ML-DFT (r2SCAN) predicts that the (131) facet of orthorhombic AgFe28Zr4Mg8Y7 (Cmmm) has a workfunction of 3.58 eV.